These calculated values have been blurred a little, so none is exact

Task: estimate the approximate hybrid DFT (HSE06) result for Ca on Zr's site next to Nb on Zr's site in monoclinic ZrO2 in P21/c (remark: the host may rearrange around Ca_Zr–Nb_Zr(+1)).
Answer: transition level above valence band (+1/-1) 0.52 eV

Task: estimate the approximate hybrid DFT (HSE06) result for a $\mathrm{C_{O}}$ center in α-quartz silicon dioxide.
Answer: transition level above valence band (+2/0) 1.7 eV

Task: estimate the approximate hybrid DFT (HSE06) result for $\mathrm{H_{i}}$-$\mathrm{Ti_{Hf}}$ in hafnium dioxide in Pca2$_1$.
Answer: transition level above valence band (+1/0) 2.93 eV

Task: estimate the approximate hybrid DFT (HSE06) result for Si on Al's site next to Zn on Al's site in α-Al2O3 in R-3c.
Answer: transition level above valence band (0/-2) 7.27 eV